amorphous Hf40Mg35Si25 oxide by ML-r2SCAN with HSE06's shift (remark: a learned potential made the glass; this method failed a lab check) => predicted Tauc gap 5.87 eV
Co3Ga (1 0 1) (I4/mcm, #140) by ML-r²SCAN => surface energy 1.92 J/m²
ErNbN2 (0001) (R-3m, #166) by ML-RPBE => adsorption energy of H by RPBE -0.92 eV
YGa on Ge(111) by ML-r2SCAN with HSE06 band edges (remark: this method failed a lab check) => electron barrier 0.46 eV
amorphous In73As18Al9 oxide by ML-r2SCAN+rVV10 (remark: a learned potential made the glass) => formation energy -1.90 eV/atom
amorphous Si69Mo17Al14 oxynitride with 30% N by ML-r2SCAN+rVV10 (remark: a learned potential made the glass) => Young's modulus 118 GPa
Mg2HgTe3 (Cc, #9), antisite Hg on the Te sublattice by ML-HSE06 (remark: further charges may be stable) => transition level above valence band (+1/0) 1.17 eV
W (110)/B-terminated Ta2B (001) (CuAl2 type) stack by ML-r2SCAN+rVV10 (remark: this method failed a lab check) => work of separation 5.73 J/m²
Hf3TiV8 (Cm, #8) by ML-r²SCAN => resistivity at 300 K 208 μΩ cm
LaTe–4H-SiC (000-1) interface by ML-r2SCAN with HSE06 band edges (remark: this method failed a lab check) => electron barrier 2.61 eV
TiZr2N4 (Pnma, #62), temperature: 300 by ML-r²SCAN => mean lattice thermal conductivity with one isotope of each element at 300 K by the Boltzmann equation in r2SCAN 6.4 W/(m K)
W2SiSe4S2 (P-3m1, #164) by ML-r2SCAN and r2SCAN+rVV10 => electronic permittivity 10.6
amorphous Al76B16Ga8 oxynitride with 40% N by ML-r2SCAN with HSE06's shift (remark: a learned potential made the glass; this method failed a lab check) => predicted Tauc gap 4.48 eV
Ca4BiSbO (I4mm, #107) by ML-r2SCAN+rVV10 => hole mass 0.38 m_e
Zr2Ag3Te (Cmcm, #63) by ML-r²SCAN => predicted band gap 0.00 eV
Ba in hcp Co at 750 K by ML-r²SCAN => free energy of segregation to grain boundaries -2.04 eV